Predictions of a model fitted to DFT for materials that may not exist

La₂Ru₉Sr (R3̄m, no. 166) by ML-r²SCAN → degree of spin polarization of the current 5 %
CrSe₃Ti (R3̄, no. 148) by ML-r²SCAN → degree of spin polarization of the current 99 %
InNi14Cu (P-62m) by ML-r²SCAN → degree of spin polarization of the current 62 %
Fe₃In (R3̄m, no. 166) by ML-r²SCAN → degree of spin polarization of the current 76 %
AgVCo (Cmcm) by ML-r²SCAN → degree of spin polarization of the current 5 %
CoPd₃Rh (P2₁/m, no. 11) by ML-r²SCAN → degree of spin polarization of the current 35 %
CeNb₄S₁₂Th₂ (P3̄c1, no. 165) by ML-r²SCAN → degree of spin polarization of the current 44 %
Co₃CrMn₂ (Cmmm, no. 65) by ML-r²SCAN → degree of spin polarization of the current 78 %
IrNdO₆Pb₂ (Fm3̄m, no. 225) by ML-r²SCAN (remark: 4f moments left out) → degree of spin polarization of the current -81 %
EuF₂S₄Sn₂Sr (R3, no. 146) by ML-r²SCAN → degree of spin polarization of the current 18 %
CuMnSe₄Zr (Imma, no. 74) by ML-r²SCAN → degree of spin polarization of the current 96 %
Cu₃S₄Zn (I4̄2m, no. 121) by ML-r²SCAN → degree of spin polarization of the current 19 %
CrS₆U₂ (C2/m, no. 12) by ML-r2SCAN+rVV10 → degree of spin polarization of the current 98 %
BaGdNi₄ (F4̄3m, no. 216) by ML-r²SCAN → degree of spin polarization of the current -7 %
CaGa₉Mn₂ (P6/mmm, no. 191) by ML-r²SCAN → degree of spin polarization of the current 9 %
CuMn₃Ti₄ (P4/mmm, no. 123) by ML-r²SCAN → degree of spin polarization of the current -8 %
Ir₃Ru (Pmmm, no. 47) by ML-r²SCAN → degree of spin polarization of the current -1 %
Hf7Mg2ScFe2 (P4/mmm) by ML-r²SCAN → degree of spin polarization of the current 10 %
Cu₆Zn₅ (Immm, no. 71) by ML-r²SCAN → degree of spin polarization of the current 29 %
Er₂In₂Mg₇Ni₂Sn (Cm, no. 8) by ML-r²SCAN (remark: 4f moments left out) → degree of spin polarization of the current 14 %
CoCrNi₂ (I4̄m2, no. 119) by ML-r²SCAN → degree of spin polarization of the current 10 %
Gd2Co12P7 (P-6) by ML-r²SCAN → degree of spin polarization of the current 62 %
Cr₂Ga₂NbTaTe₂ (R3̄m, no. 166) by ML-r²SCAN → degree of spin polarization of the current -14 %
CrIn₃ (Fm3̄m, no. 225) by ML-r²SCAN → degree of spin polarization of the current 1 %